ML-HSE06+D3 gives AsO6RbY2 (space group Pmn21, no. 31) a calculated density of 5.30 g/cm3.
ML-DFT (r2SCAN) gives Sr3Ru4Sn4 (space group I-43m) an imaginary dielectric function ε2 (interband only) at 1.25 eV of 21.5.